1. monoclinic Ca2 Mo1 O6 Ta1 in C2/m, monoclinic: ML-r2SCAN+U energy separation to the next valence band of the same spin 0.13 eV
2. monoclinic Cu2 Mg1 S2 Se2 Sn1 in C2, monoclinic: ML-r2SCAN energy separation to the next valence band of the same spin 0.02 eV
3. orthorhombic Ce1 Dy2 O6 in Imma, orthorhombic: ML-r2SCAN energy separation to the next valence band of the same spin 0.04 eV
4. monoclinic Cs2 Hf1 Mn1 Te4 in Pc, monoclinic: ML-r2SCAN energy separation to the next valence band of the same spin 0.01 eV
5. triclinic Mo3 O24 P6 U1 in P1, triclinic: ML-r2SCAN energy separation to the next valence band of the same spin 0.02 eV
6. Li2SrPuCl8 in P2/m: ML-r2SCAN+rVV10 energy separation to the next valence band of the same spin 0.12 eV
7. Fr2Ag2NpSe4 in C2/m: ML-r2SCAN+rVV10 energy separation to the next valence band of the same spin 0.19 eV
8. ZnMnHf2O6 in C2/c: ML-r2SCAN+U energy separation to the next valence band of the same spin 0.02 eV
9. monoclinic K2 Na2 Np1 Se3 Te1 in C2/m, monoclinic: ML-r2SCAN+rVV10 energy separation to the next valence band of the same spin 0.08 eV
10. triclinic Na2 Ni1 O10 Si4 in P1̄, triclinic: ML-r2SCAN+U energy separation to the next valence band of the same spin 0.04 eV
11. orthorhombic F1 Mn2 O3 in Amm2, orthorhombic: ML-r2SCAN+U energy separation to the next valence band of the same spin 0.78 eV
12. monoclinic Ca4 Cu5 O18 Te3 in C2/c, monoclinic: ML-r2SCAN+U energy separation to the next valence band of the same spin 0.00 eV
13. rhombohedral Ca1 Mg7 Ni8 O16 in R3̄m, rhombohedral: ML-r2SCAN+U energy separation to the next valence band of the same spin 0.01 eV
14. orthorhombic As1 Ni1 O5 Zn1 in Pnma, orthorhombic: ML-r2SCAN+U energy separation to the next valence band of the same spin 0.01 eV
15. tetragonal Br6 H8 N2 Re1 in P4/mnc, tetragonal: ML-r2SCAN+rVV10 energy separation to the next valence band of the same spin 0.01 eV
16. tetragonal Co1 O4 Si1 Zn1 in P4₁22, tetragonal: ML-r2SCAN+U energy separation to the next valence band of the same spin 0.00 eV
17. monoclinic dilithium tetrachlorocuprate(II) (Li₂CuCl₄) in C2/m, monoclinic: ML-r2SCAN energy separation to the next valence band of the same spin 0.16 eV
18. rhombohedral Ba1 K2 Np2 O9 Si1 in R3m, rhombohedral: ML-r2SCAN energy separation to the next valence band of the same spin 0.16 eV
19. tetragonal F1 Mn1 Sb1 Sr1 in P4/nmm, tetragonal: ML-r2SCAN+rVV10 energy separation to the next valence band of the same spin 0.01 eV
20. trigonal Ir2 O40 Sn3 Ti3 V10 in P3̄m1, trigonal: ML-r2SCAN+U energy separation to the next valence band of the same spin 0.01 eV
21. triclinic C₂₈H₂₄CoGa₁₈ in P1̄, triclinic: ML-r2SCAN+rVV10 energy separation to the next valence band of the same spin 0.15 eV
22. Li2MgNiO6 in Pbcn: ML-r2SCAN energy separation to the next valence band of the same spin 0.01 eV
23. Y2CoPtO6 in R-3: ML-r2SCAN+U energy separation to the next valence band of the same spin 0.16 eV
24. monoclinic Mg3 O4 V1 in P2/c, monoclinic: ML-r2SCAN+U energy separation to the next valence band of the same spin 0.00 eV
25. monoclinic Br4 Cu1 Na2 in C2/m, monoclinic: ML-r2SCAN+U+rVV10 energy separation to the next valence band of the same spin 0.13 eV
26. rhombohedral Cr3 H6 O14 Rb1 S2 in R3̄m, rhombohedral: ML-r2SCAN+U energy separation to the next valence band of the same spin 0.06 eV
27. monoclinic Mn1 O8 Ti1 V2 in P2₁/m, monoclinic: ML-r2SCAN+U energy separation to the next valence band of the same spin 0.03 eV
28. Sc3Cr9NiMoO22 in P-1: ML-r2SCAN+U energy separation to the next valence band of the same spin 0.08 eV
29. RbLiFe(AsO4)F in Pnma: ML-r2SCAN+U energy separation to the next valence band of the same spin 0.00 eV
30. BaEu2(SO4)2 in R-3m: ML-r2SCAN energy separation to the next valence band of the same spin 0.00 eV
31. Sr2FeSbAu2O8 in P-1: ML-r2SCAN+U energy separation to the next valence band of the same spin 0.07 eV
32. monoclinic S4 Sc1 U1 in C2/m, monoclinic: ML-r2SCAN+rVV10 energy separation to the next valence band of the same spin 0.18 eV